These calculated values have been blurred a little, so none is exact

4H-silicon carbide (P6$_{3}$mc), interstitial platinum diffusion, q = +2
functional: approximate DFT-r2SCAN
migration energy barrier E$_{m}$ parallel to the (0 0 1) plane: 1.89 eV

hexagonal lanthanum oxide (P$\bar{3}$m1), interstitial germanium diffusion, q = 0
functional: approximate DFT-r2SCAN
remark: The lowest form's or the saddle's largest moves, in the smaller cell and then in HSE06, add up to over 0.8 Å, so HSE06's value is less sure
migration energy barrier E$_{m}$ parallel to the (0 0 1) plane: 1.03 eV

monoclinic zirconia (P2$_{1}$/c), migration of the $\mathrm{Ti_{Zr}}$–$\mathrm{V_{Zr}}$ pair, q = -4
functional: approximate DFT-HSE06
E$_{mig}$ along [0 0 1]: 2.35 eV

Si (silicon), migration of the $\mathrm{In_{Si}}$–$\mathrm{V_{Si}}$ pair, q = -1
functional: approximate DFT-r2SCAN
remark: In r2SCAN, at the lowest form, the triplet lies only +0.02 eV from the closed shell before it relaxes, and it has a path only in the smaller cell
energy barrier for three-dimensional migration: 2.08 eV